| Compound | Space group | Theory | B_0 [GPa] |
|---|---|---|---|
| AsC₂Hf₂PTa₂ | Pm | ML-r2SCAN | 215 |
| InBS3 | Cmc21 | ML-r²SCAN+rVV10 | 43.8 |
| Ba8CuSn2 | C2/m | ML-r2SCAN | 15.2 |
| Au₇Ba₂Mg | P4̄m2 | ML-r2SCAN | 68 |
| BeO₂Zn | P4₁2₁2 | ML-r²SCAN+rVV10 | 180 |
| PtS₆Ta₂ | C2/m | ML-r²SCAN+rVV10 | 46.9 |
| AlLa₃O₈Zn₂ | P1̄ | ML-r2SCAN | 136 |
| Co₃Cu₂GaHf₃Sb₄ | Imm2 | ML-r2SCAN | 134 |
| Al₂Be₂CuFe₂O₉ | Pnma | ML-r2SCAN | 212 |
| AsGaInNa | R3̄m | ML-r²SCAN+rVV10 | 41.2 |
| Be₂Bi₁₈MgO₄₈Se₆ | P1 | ML-r2SCAN | 68 |
| MnO₆SbZn | P312 | ML-r²SCAN+U | 146 |